Estimated by a model fitted to DFT

- VRh3 (100) (Pm-3m)/MgSiAs2 (001) (I-42d): surrogate r2SCAN+rVV10 (remark: this method failed a lab check: work of separation) work of separation 3.3 J/m²
- P-3m1 TiSe2(0001) on R-3m CuCrO2(1-102): surrogate r2SCAN+rVV10 (remark: this method failed a lab check: work of separation) work of separation 0.6 J/m²
- LuMg (110) (Pm-3m)/CdF2 (110) (Fm-3m): surrogate r2SCAN+rVV10 (remark: this method failed a lab check: work of separation) work of separation 3.6 J/m²
- interface between Pb (111) and baddeleyite-type HfO2 (−111): surrogate r2SCAN+rVV10 (remark: this method failed a lab check: a work of adhesion's change between two substrates) work of separation 0.5 J/m²
- Mo2N (101) (I4_1/amd)/Sr4As2O (001) (I4/mmm): surrogate r2SCAN+rVV10 (remark: this method failed a lab check: work of separation) work of separation 1.9 J/m²
- ZrSiSe (001) (P4/nmm)/ZnIn2Se4 (001) (I-4): surrogate r2SCAN+rVV10 (remark: this method failed a lab check: work of separation) work of separation 0.3 J/m²
- Fm-3m Cu(100) on P42/mmc PtS(101): surrogate r2SCAN+rVV10 (remark: this method failed a lab check: work of separation) work of separation 2.2 J/m²
- CoSi2 (110) (Fm-3m)/Ti2O (0001) (P-3m1): surrogate r2SCAN+rVV10 work of separation 5 J/m²
- interface between Zn (0001) and YB-terminated YB2 (11−21): surrogate r2SCAN+rVV10 (remark: this method has passed no lab check, and failed one on pairs that react) work of separation 1.8 J/m²
- interface between Sr (001) and BaF2 (110): surrogate r2SCAN+rVV10 (remark: this method failed a lab check: a work of adhesion's change between two substrates) work of separation 0.7 J/m²
- Fm-3m Ag(100) on C2/m AlNbO4(001): surrogate r2SCAN+rVV10 (remark: this method failed a lab check: work of separation) work of separation 0.6 J/m²
- Zr5Al3C (10-11) (P6_3/mcm)/CoSn2 (101) (I4/mcm): surrogate r2SCAN+rVV10 work of separation 2.7 J/m²
- RbI (100) (Fm-3m)/ZnS (110) (F-43m): surrogate r2SCAN+rVV10 work of separation 0.3 J/m²
- Ni3Sn4 (100) (C2/m)/Hf2S (0001) (P6_3/mmc): surrogate r2SCAN+rVV10 work of separation 3.6 J/m²
- LaSn3 (100) (Pm-3m)/TaSe3 (10-2) (P2_1/m): surrogate r2SCAN+rVV10 work of separation 1.3 J/m²
- Ag2F (10-10) (P-3m1)/SrCO3 (001) (Pnma): surrogate r2SCAN+rVV10 (remark: this method failed a lab check: work of separation) work of separation 1 J/m²